{"formula": "tetragonal Ca2In5Bi6Te12Pd3", "sg": "P4/mmm", "xc": "ML-r2SCAN+rVV10", "mean sound speed [km/s]": 1.84}
{"formula": "monoclinic Ag2SnF6", "sg": "C2/m", "xc": "ML-DFT-r2SCAN", "electron Frohlich coupling": 3.7}
{"formula": "rhombohedral La8Sc5Te", "sg": "R-3m", "xc": "ML-r2SCAN+rVV10", "formation energy with spin-orbit coupling [eV/atom]": -0.15}
{"formula": "orthorhombic Ba16Ga6O21F10", "sg": "Imm2", "xc": "ML-DFT-r2SCAN", "vibrational free energy (50 K) [meV/atom]": 44.2}
{"formula": "Sc2CuSi3", "sg": "Imm2", "xc": "ML-DFT-r2SCAN", "width of hyperbolic range [eV]": 0.000}
{"formula": "tetragonal TbNi2Si2", "sg": "I4/mmm", "xc": "ML-DFT-r2SCAN", "highest plasma frequency [eV]": 5.77}
{"formula": "hexagonal Zr6SiSb2", "sg": "P-62m", "xc": "ML-DFT-r2SCAN", "resistivity times mean free path along best axis [×10⁻¹⁶ Ω m²]": 39.5}
{"formula": "tetragonal Ca2NiCoO6", "sg": "I4/m", "xc": "ML-r2SCAN+U", "size of the spin polarisation at Fermi level [%]": 91.4}
{"formula": "Ca2LaSn", "sg": "Amm2", "xc": "ML-DFT-r2SCAN", "sunlight absorbed by an opaque piece [%]": 51.5}
{"formula": "Ti11Co2Cu5", "sg": "C2/m", "xc": "ML-BEEF-vdW", "magnetisation [T]": 0.029}
{"formula": "cubic Si3P4", "sg": "P-43m", "case": "Al substitutional on Si", "xc": "ML-DFT-HSE06", "remark": "further charges may be stable", "transition level below conduction band (0/-1) [eV]": 0.89}
{"formula": "orthorhombic Sr(VO)2(NbO4)2", "sg": "Fdd2", "xc": "ML-DFT-HSE06", "reflectance below the gap": 0.139}
{"formula": "hexagonal Zr9NiSnPd3W4", "sg": "P6_3/mmc", "xc": "ML-DFT-r2SCAN", "resistivity times mean free path along worst axis [×10⁻¹⁶ Ω m²]": 30.1}
{"formula": "cubic double perovskite Sr2AlSbO6", "case": "at T = 300 K", "xc": "ML-DFT-r2SCAN", "lattice thermal diffusivity [mm²/s]": 2.97}
{"formula": "monoclinic MgCd2Ti2", "sg": "C2/m", "xc": "ML-DFT-r2SCAN", "lowest plasma frequency [eV]": 1.94}
{"formula": "monoclinic Na2Pu2O7", "sg": "C2/m", "xc": "ML-r2SCAN+U and HSE06", "ionic permittivity": 9.4}
{"formula": "tetragonal Ti2RuPdCu2Al2", "sg": "P-4m2", "xc": "ML-DFT-r2SCAN", "elastic constant (C12) [GPa]": 90}
{"formula": "monoclinic Mn2NbMoO6", "sg": "C2/m", "xc": "ML-r2SCAN+U", "predicted least direct gap slope with log volume [eV]": 1.69}
{"formula": "cubic ordered CsBr0.75Cl0.25", "sg": "Pm-3m", "xc": "ML-r2SCAN+rVV10 shifted to the HSE06 gap", "onset of direct absorption at 1 per μm [eV]": 5.78}
{"formula": "rhombohedral ordered MgTe0.25Se0.75", "sg": "R3m", "xc": "ML-r2SCAN+rVV10 and r2SCAN", "largest shear d [pC/N]": 9.7}
{"formula": "tetragonal Mn2GaPd9", "sg": "P4/mmm", "xc": "ML-DFT-r2SCAN", "cohesive energy [eV/atom]": 4.22}
{"formula": "trigonal NiCo3O4", "sg": "P3m1", "xc": "ML-r2SCAN+rVV10", "volume [Å³/atom]": 10.4}
{"formula": "orthorhombic LaMg4Ga", "sg": "Pmma", "xc": "ML-DFT-r2SCAN", "states at Fermi level [per eV per atom]": 0.366}
{"formula": "cubic ScTiAl6", "sg": "Fm-3m", "xc": "ML-DFT-r2SCAN", "volume [Å³/atom]": 16.5}
{"formula": "hexagonal Zr2NiAs", "sg": "P-6", "xc": "ML-DFT-r2SCAN", "elastic constant (C33) [GPa]": 231}
{"formula": "monoclinic Ca2ScReAs4", "sg": "P2/m", "xc": "ML-DFT-r2SCAN", "density [g/cm³]": 5.83}
{"formula": "Ba4Sr6Gd3Cu6W3S22", "sg": "C2/m", "xc": "ML-DFT-r2SCAN", "volume [Å³/atom]": 23.1}
{"formula": "monoclinic lithium dysprosium double tungstate", "sg": "P2/c", "xc": "ML-DFT-r2SCAN", "remark": "4f levels left out", "predicted gap slope with log volume [eV]": 0.13}
{"formula": "tetragonal Bi2Cu2ZrO4S2", "sg": "I4/mmm", "xc": "ML-r2SCAN shifted to the HSE06 gap", "refractive index at 589 nm (along c)": 3.36}
{"formula": "tetragonal SrCuZnSi2", "sg": "I-4m2", "xc": "ML-DFT-r2SCAN", "absorption of a small sphere in water (700 to 1350 nm) [μm²/μm³]": 9.9}
{"formula": "orthorhombic La2Ru3Si5", "sg": "Ibam", "xc": "ML-DFT-r2SCAN", "interband ε2 (1 eV)": 27.4}
{"formula": "rhombohedral Ti3YC2", "sg": "R-3m", "xc": "ML-DFT-r2SCAN", "least unscreened plasma energy over polarisations [eV]": 2.34}